Estimates for ideal, clean interfaces

Mo3B2 (201) (P4/mbm)/TiTc (110) (Pm-3m) interface by ML-r2SCAN+rVV10 → work of separation 5.56 J m-2
Y2BiO2 (001) (I4/mmm)/La2TiO5 (100) (Pnma) interface by ML-r2SCAN+rVV10 (remark: this method failed a lab check: work of separation) → work of separation 1.85 J m-2
PdCu3 (100) (Pm-3m)/NbPd3 (001) (I4/mmm) interface by ML-r2SCAN+rVV10 → work of separation 3.92 J m-2
TaSi2 (0001) (P6_422)/IrGe4 (0001) (P3_121) interface by ML-r2SCAN+rVV10 → work of separation 3.01 J m-2
Pm-3m HfRu(100) on Fm-3m HoS(100) by ML-r2SCAN+rVV10 → work of separation 2.58 J m-2
TbZn (110) (Pm-3m)/InGaAs2 (100) (P-4m2) [zincblende (110)] interface by ML-r2SCAN+rVV10 (remark: this method failed a lab check: work of separation) → work of separation 1.81 J m-2
AgAlTe2 (101) (I-42d)/InF3 (01-12) (R-3c) interface by ML-r2SCAN+rVV10 → work of separation 1.06 J m-2
Ir(111) on RhSi(110) (FeSi structure) by ML-r2SCAN+rVV10 (remark: this method has passed no lab check, and failed one on pairs that react) → work of separation 3.89 J m-2
Pnma SrRuO3(010) on P21/m HfTe3(001) by ML-r2SCAN+rVV10 → work of separation 0.91 J m-2
Cu2ZnGeS4 (001) (I-42m)/ZnSiN2 (010) (Pna2_1) interface by ML-r2SCAN+rVV10 → work of separation 1.41 J m-2
C2/c BiVO4(010) on Immm CsO(010) by ML-r2SCAN+rVV10 → work of separation 0.68 J m-2
Cr3Si (110) (Pm-3n)/GeSe (100) (Pnma) interface by ML-r2SCAN+rVV10 (remark: this method failed a lab check: work of separation) → work of separation 3.37 J m-2
Ir3Si4 (100) (Pnma)/BaNbO3 (100) (Pm-3m) interface by ML-r2SCAN+rVV10 → work of separation 2.02 J m-2
Pnma TiB(001) on Fm-3m LaSe(100) by ML-r2SCAN+rVV10 → work of separation 1.99 J m-2
Fm-3m Cu(100) on P4/mmm K2PtCl4(001) by ML-r2SCAN+rVV10 (remark: this method failed a lab check: work of separation) → work of separation 0.21 J m-2
I41/amd WB(112) on P3121 IrGe4(10-11) by ML-r2SCAN+rVV10 → work of separation 2.56 J m-2
P63/mmc Re(10-10) on Fm-3m Ag(110) by ML-r2SCAN+rVV10 → work of separation 2.99 J m-2
Nb2B3 (010) (Cmcm)/MgMoO4 (110) (C2/m) interface by ML-r2SCAN+rVV10 (remark: this method failed a lab check: work of separation) → work of separation 1.81 J m-2
Pnma Ni2Si(100) on Pnma CaH2(100) by ML-r2SCAN+rVV10 (remark: this method failed a lab check: work of separation) → work of separation 2.39 J m-2
NaCl (100) (Fm-3m)/Cu3TaTe4 (100) (P-43m) interface by ML-r2SCAN+rVV10 → work of separation 0.38 J m-2
V2B3 (010) (Cmcm)/TlI (010) (Cmcm) interface by ML-r2SCAN+rVV10 (remark: this method failed a lab check: work of separation) → work of separation 1.21 J m-2
P63/mmc La(0001) on Pm-3m TbZn(111) by ML-r2SCAN+rVV10 → work of separation 2.13 J m-2
P63/mmc Tm(10-11) on Pmmn Cu3Ge(001) by ML-r2SCAN+rVV10 → work of separation 3.06 J m-2
Im-3m Ir3Ge7(110) on P4/mmm SrNb4O6(001) by ML-r2SCAN+rVV10 → work of separation 1.38 J m-2